At the ML-HSE06 with spin-orbit coupling where it matters, averaged at 300 K, over all directions level, Pd₃Sc₂S₆ [I-43m, no. 217] shows a direction-averaged hole mass from HSE06 of 2.16 m_0.